Surrogate-model predictions

crystal & space group & system & theory & remark & result \\
\hline
sphalerite ZnTe & - & C replacing a Te atom next to F substituting for Te & ML-predicted HSE06 & shallow levels aren't counted & (+1/-1) level measured from the valence band maximum 0.13 eV \\
monoclinic ZrO2 & - & N_O-Ni_i pair & ML-HSE06 & shallow levels aren't counted & transition level above valence band (+1/0) 2.71 eV \\
hafnon (HfSiO4) & - & Be_Hf-S_O pair & ML-estimated HSE06 & shallow levels aren't counted & transition level for +2/0 relative to the VBM 1.9 eV \\
silicon & - & extra Na atom between lattice sites and Si at an interstitial site on neighbouring sites & surrogate HSE06 & shallow levels aren't counted & transition level above valence band (+1/0) 0.64 eV \\
wurtzite AlN & P63mc & nearest-neighbor pair of Sn in place of one Al atom and Mg replacing an Al atom & ML-HSE06 & shallow levels aren't counted & transition level for 0/-2 relative to the VBM 4.96 eV \\
monoclinic HfO2 & - & complex of substitutional In on the Hf sublattice and a missing Hf atom & ML-predicted HSE06 & shallow levels aren't counted & ε(-3/-5) above the valence band maximum 2.44 eV \\
InGaZnO4 & P2/m & Be on Ga's site next to Hf on Zn's site, an ordered alloy & estimated HSE06 & shallow levels aren't counted & transition level above valence band (+2/+1) 0.08 eV \\
Hf0.5Zr0.5O2 in hafnia's polar orthorhombic form, with Hf and Zr in alternate (001) planes & - & Be on the Zr sublattice and the Mg_Hf substitutional defect on neighbouring sites & estimated HSE06 & shallow levels aren't counted & position of the 0/-1 level above the VBM 1.47 eV \\
quartz-type GeO2 & - & Ca at a Ge site next to Nb in place of one Ge atom & estimated HSE06 & shallow levels aren't counted & ε(0/-1) − E_V 2.14 eV \\
fluorite CaF2 & - & nitrogen atom occupying a fluorine site next to yttrium at a calcium site & ML-predicted HSE06 & shallow levels aren't counted & E(0/-1) − E_VBM 4.52 eV \\
CuAu-type InGaAs2 & - & K_i defect as a nearest neighbour of Cl substituting for As, an ordered alloy & ML-predicted HSE06 & shallow levels aren't counted & +3/+1 level, VBM-referenced 0.19 eV \\
alpha-Al2O3 & R-3c & complex of the Fe-on-Al substitution and Be occupying one Al site at nearest-neighbour separation & estimated HSE06 & shallow levels aren't counted & location of ε(-2/-3) above the valence band edge 7.97 eV \\
Si2N2O & Cmc21 & B_Si-Mg_Si pair & ML-HSE06 & shallow levels aren't counted & +1/0 charge-state transition energy above the VBM 0.45 eV \\
MgO & Fm-3m & complex of the Ni_i defect and a vacancy on the Mg sublattice at nearest-neighbour separation & ML-predicted HSE06 & shallow levels aren't counted & transition level above valence band (0/-1) 3.32 eV \\
β-Ga2O3 & C2/m & Ta on Ga's site next to interstitial vanadium (V, which isn't a vacancy) & ML-predicted DFT-HSE06 & shallow levels aren't counted & transition level above valence band (+2/+1) 3.24 eV \\
hexagonal La2O3 & - & one W atom in place of a host La atom directly beside the Se-on-O substitution & ML-HSE06 & shallow levels aren't counted & thermodynamic -1/-2 level above the valence band 4.6 eV \\